Surrogate-model predictions

Formula; Case; Method; Migration barrier [eV]
gallium(III) phosphide; diffusion of interstitial vanadium, q = +4; ML-predicted HSE06; 1.84